Q: What does ML-r²SCAN+rVV10 give for SiOSe (C2)?
A: The stiffness coefficient c11 is 57 GPa.

Task: estimate the ML-r²SCAN result for SrCaYPtO6 (Pc).
Answer: stiffness coefficient c11 217 GPa